Output of a DFT surrogate (not calculations):

| formula | symmetry | system | method | remark | result |
|---|---|---|---|---|---|
| Pt₃Sn(111) bonded to KBr(001) | - | - | ML-r2SCAN+rVV10 with HSE06 band edges | - | n-type Schottky barrier 3.01 eV |
| CsGaCrF6 | C2 | - | ML-r2SCAN+U+rVV10 | without LO-TO splitting | highest Γ-point phonon frequency 563 1/cm |
| InGaN₂(010) [wurtzite (10-10)]/Ti₅Si₃(10-10) interface | - | - | ML-r2SCAN+rVV10 | this method failed a lab check | work of separation (WoS) 3.72 J m⁻² |
| Nb2SiO7 | P-1 | - | ML-r2SCANh | - | electronic contribution to the dielectric constant 4.20 |
| melt-quenched amorphous As–Se–S (33 at.% As, 43 at.% Se and 24 at.% S) | - | - | ML-r2SCAN+D3 | a learned potential made the glass | formation energy E_f -0.01 eV atom⁻¹ |
| magnesium zirconium oxide Mg₃ZrO₅ | #12 | point defect V_Zr[0], zirconium chemical potential at its upper limit | ML-r²SCAN | - | defect formation enthalpy ΔHf 15.73 eV |
| LuSrIO₆ | #163 | interstitial lutetium diffusion, ion charge: 2, path: the easiest | ML-r2SCAN on a learned potential's paths | - | diffusion energy barrier 1.62 eV |
| cesium silver zirconium oxide Cs₂Ag₂ZrO₄ | #21 | (010)-oriented surface | an ML model of the study of adsorption in HSE06+D4 (starting from r2SCAN+rVV10's structures) | - | energy change on hydrogen adsorption using the HSE06 hybrid functional with Grimme's D4 dispersion 0.50 eV |
| Sn₆TaTeSe₈ | #107 | - | ML-r2SCAN+rVV10 | - | compression modulus 44.4 GPa |
| AlAsSb (Sb fraction 0.5625)–In₀.₀₆₂₅Al₀.₈₁₂₅Ga₀.₁₂₅As heterointerface on a (001) GaAs substrate | - | - | ML-HSE06 + spin-orbit coupling | this method failed a lab check | ΔEc (In₀.₀₆₂₅Al₀.₈₁₂₅Ga₀.₁₂₅As relative to AlAs₀.₄₃₇₅Sb₀.₅₆₂₅) 0.16 eV |
| barium yttrium iodide BaY₂I₈ | #56 | - | ML-r2SCAN0 | - | electronic contribution to the dielectric constant 3.98 |
| InSe(0001) [P6₃/mmc]/Ba₃As₂O₈(0001) heterostructure | - | - | ML-r2SCAN+rVV10 with HSE06 band edges | - | ΔEv (InSe relative to Ba₃As₂O₈) 0.30 eV |
| ML Bi₂Te₃ in contact with Ru(10-11) | - | - | ML-r2SCAN+rVV10 | - | work per unit area to rigidly separate the interface 2.98 J m⁻² |
| FeAg₂LuO₂S₂ | #99 | - | ML-r²SCAN | - | electronic contribution to the dielectric constant 8.1 |
| GeTi₄N | #15 | point defect V_N[0], nitrogen chemical potential at its upper limit | ML-r²SCAN | - | defect formation enthalpy ΔHf 4.33 eV |
| intermetallic Ni₂MnPt (101) | #139 | - | ML-r²SCAN | - | workfunction 4.23 eV |
| TlMgRb₂TeP₅ | #38 | - | ML-HSE06 | - | estimated band gap Eg 1.39 eV |
| YCd4O(BO3)3 | Cm | (010) surface | ML-r²SCAN | - | surface energy 1.12 J m⁻² |
| Cd₂MnGeTe₂Se₂ | #156 | - | ML-r2SCAN+rVV10 | - | heat of formation -0.48 eV atom⁻¹ |
| molybdenum sulfide Mo₃S₇ | #2 | (10-2)-oriented surface | ML-r²SCAN | - | ionization potential (IP) 5.55 eV |
| Hf(0001) on GaN(11−20) (wurtzite structure) | - | - | ML-r2SCAN+rVV10 with HSE06 band edges | - | n-type Schottky barrier 0.83 eV |
| CeHf7O16 | P-1 | - | ML-r²SCAN | without LO-TO splitting | highest Γ-point phonon frequency 758 1/cm |
| Zr₂Cu/InAlAs₂(001) | - | - | ML-r²SCAN | - | specific interfacial energy -0.65 J m⁻² |
| zinc beryllium selenide Zn₂BeSe₃ | #36 | - | ML-r²SCAN | without LO-TO splitting | highest Γ-point phonon frequency 488 1/cm |
| intermetallic Cu₂ZrAg (100) | #62 | - | an ML model of the study of adsorption in HSE06 (starting from r2SCAN's structures) | - | HCOO adsorption energy (HSE06) -2.92 eV |
| Si₀.₂₁₈₇₅Ge₀.₆₅₆₂₅Sn₀.₁₂₅–AlGaAs (Al fraction 0.9375) heterointerface on a (110) GaAs substrate | - | - | ML-HSE06 + spin-orbit coupling | this method failed a lab check | ΔEv (Si₀.₂₁₈₇₅Ge₀.₆₅₆₂₅Sn₀.₁₂₅ relative to Al₀.₉₃₇₅Ga₀.₀₆₂₅As) 1.24 eV |
| magnesium tin antimonide Mg₂SnSb | #123 | - | ML-r2SCAN+rVV10 | - | heat of formation -0.17 eV atom⁻¹ |
| intermetallic Co₂Mn (0001) | #164 | - | ML-r²SCAN | - | surface energy 2.28 J m⁻² |
| Bi₄Zn₂Yb₂Rb₄P | #2 | - | ML-HSE06 | - | estimated band gap Eg 0.21 eV |
| intermetallic ScCuIn | #187 | - | ML-r²SCAN | - | compression modulus 89 GPa |
| Ti₁₅AlSb₉W₂ (210) | #62 | - | ML-r²SCAN | - | workfunction 4.06 eV |
| AgGa₃MgTe₅P₃ | #2 | - | ML-r2SCAN+rVV10 | - | compression modulus 32.6 GPa |